# A fitted model's guesses for real and hypothetical materials (not first-principles results)

ML-r2SCAN run on Sr3YPo8 (space group R3m, rhombohedral) finished: absorption cross section per unit volume of a small sphere in water from 400 to 700 nm = 22.6 μm²/μm³